| Crystal | Symmetry | Method | Work function φ [eV] |
|---|---|---|---|
| CuN(001) surface | #59 | ML-r²SCAN | 4.68 |